the diamond(110)/CuAl2 interface was studied in ML-r2SCAN, where its interfacial energy equals 3.5 J/m². TeO3(01-12) (R-3c)/GaP(100) (F-43m) was studied in ML-r2SCAN+rVV10 with HSE06 band edges, where its valence band discontinuity ΔEv (positive if higher in TeO3) equals -2.3 eV. LiC3O2N4H3 [P-1, triclinic] was studied in ML-r2SCAN+rVV10, where its bulk modulus K equals 25 GPa. CaLaScO4 [Pnma] (at 300 K) was studied in ML-r2SCAN, where its monoisotopic lattice thermal conductivity equals 4 W/mK. the (010) Ca2GaNbO6 surface [P21/c, monoclinic] was studied in ML-r2SCAN, where its specific surface energy equals 1.3 J/m². Within ML-r2SCAN+rVV10 with HSE06 band edges, CaZrO3(010) (Pnma)/BaCu2S2(001) (Pnma) is found to have a valence band discontinuity ΔEv (positive if higher in CaZrO3) of -2.8 eV. the β-(InxGa1−x)2O3 (x = 0.25)/β-AlInxGa1−xO3 (x = 0.5) heterojunction, pseudomorphic on β-Al0.5Ga1.5O3(001) was studied in an ML model of a dielectric-dependent hybrid with spin–orbit coupling (remark: this method failed a lab check), where its valence band discontinuity ΔEv (positive if higher in β-In0.5Ga1.5O3) equals 0.1 eV. Ga8Si15Sb9 [P-4m2, tetragonal] was studied in ML-r2SCAN, quasi-harmonic to first order, where its r²SCAN orientation-averaged coefficient of linear thermal expansion at 300 K equals 5 ppm/°C. amorphous Y0.42Al0.4Sc0.18O1.5 was studied in ML-r2SCAN (remark: a learned potential made the glass), where its energy of formation per atom equals -3.5 eV atom⁻¹. Within ML-HSE06 with spin–orbit coupling, the GaAs1−xSbx (x = 0.6875)/In0.5Ga0.5As0.9375Sb0.0625 heterojunction, pseudomorphic on InAs(001) (remark: this method failed a lab check) is found to have a valence band discontinuity ΔEv (positive if higher in GaAs0.3125Sb0.6875) of 0.3 eV. Within ML-r2SCAN, LiHgBO3 [I4/m, tetragonal] (for T = 300 K) is found to have a monoisotopic lattice thermal conductivity of 2.8 W/mK. Within ML-r2SCAN+rVV10 with HSE06 band edges, Bi12SiO20(110) (I23)/MoSe2(0001) (P63/mmc) is found to have a valence band discontinuity ΔEv (positive if higher in Bi12SiO20) of -0.8 eV.